Values estimated by a neural network (not calculations).

ML-DFT-r2SCAN gives NbAu4 in Pnma a shear modulus of 38.7 GPa.

ML-DFT-r2SCAN gives a Nb2Se3/beryllium telluride (001) Schottky contact an interface energy of 0.66 J/m2.

ML-r²SCAN+U predicts that MgO2P6V2 in #1 (at a temperature of 300 K) has a κ_lat without phonon-isotope scattering of 6.6 W/(m·K).

ML-r²SCAN+rVV10 with HSE06 band edges predicts that ML germanium monosulfide contacted by palladium(100) (remark: this method failed a lab check) has a Schottky barrier height for electrons of 0.99 eV.

ML-DFT-r2SCAN predicts that NbS4TiW2 in #25 has an estimated VBM–CBM gap of 0.00 eV.

ML-r²SCAN+rVV10 predicts that amorphous 72.6SiO2–24.8Li2O–2.5B2O3 (mol%) (remark: a learned potential made the glass) has a dens. of 2.32 g cm⁻³.

ML-DFT-r2SCAN gives a TaIr/β-Ga2O3(100) Schottky contact an interface energy of 0.85 J/m2.

ML-DFT-r2SCAN predicts that an amorphous SiO2–HfO2 dielectric stack incorporating a layer of Th–Rb–O with cation fractions of 75% Th and 25% Rb (remark: a learned potential made the glass; this method failed a lab check; the HfO2 is largely crystalline) has a ΔVt of -0.840 V.

ML-DFT-r2SCAN gives Li3MgB3Te6Se in P-1 a lattice contribution to the thermal conductivity at 300 K (directional average, single isotope per element, r2SCAN + BTE) of 1.41 W/(m·K).

ML-DFT-r2SCAN predicts that Sc3CrAl3Si2 in P-62m has an estimated VBM–CBM gap of 0.00 eV.

ML-DFT-r2SCAN predicts that a crystalline W3Ni/amorphous zirconia gate stack (remark: a learned potential made the glass; this method failed a lab check) has a WF_eff of 4.02 eV.

ML-HSE06+SOC gives an In0.8125Al0.1875P0.4375Sb0.5625/InAlSb (In fraction 0.25) heterostructure on a (110) ZnTe substrate (remark: this method failed a lab check) a CBO (In0.25Al0.75Sb relative to In0.8125Al0.1875P0.4375Sb0.5625) of 0.52 eV.

ML-r²SCAN+U predicts that Fe8O18Ti3 in #143 has an effective mass of holes of 6.0 m₀.

ML-DFT-r2SCAN predicts that Cd in Al at 400 K has a ΔG_seg at grain boundaries of -0.40 eV.

ML-r²SCAN+rVV10 predicts that InLaRaTe3 in #6 has an effective mass of holes of 0.66 m₀.

ML-r²SCANh predicts that CdSiP2 in I-42d has a static k value of 11.4.

ML-r²SCAN+rVV10 predicts that a (001)-oriented surface of K2Te in #136 has a surface energy γ of 0.24 J/m2.

ML-DFT-r2SCAN gives a (0001)-oriented surface of Ca2Pd7 in #166 a r2SCAN-calculated hydrogen adsorption energy ΔE_H of -0.74 eV.

ML-DFT-r2SCAN predicts that a MoNi3/H-terminated diamond(110) Schottky contact has an interface energy of 1.49 J/m2.

ML-DFT-r2SCAN predicts that an isolated In solute atom in V in #217 has a solution energy E_sol (elemental solute reference) of 0.16 eV.

ML-r²SCAN+rVV10 predicts that F16N2O22 in #7 has an effective mass of holes of 16.2 m₀.

an ML model of a dielectric-dependent hybrid+SOC predicts that a Ba0.5Pb0.5Zr0.5Ge0.5O3/SrHf0.25Ti0.75O3 heterostructure on a (001) KNbO3 substrate (remark: this method failed a lab check) has a CBO (SrHf0.25Ti0.75O3 relative to Ba0.5Pb0.5Zr0.5Ge0.5O3) of -1.18 eV.

ML-r²SCAN+rVV10 with HSE06 band edges gives gallium arsenide (110) on AgLaOS(001) a VBO (GaAs relative to AgLaOS) of 0.12 eV.

ML-r²SCAN+rVV10 predicts that thallium(0001) on a calcium fluoride (111) substrate (remark: this method failed a lab check) has an ideal work of separation of 0.28 J/m2.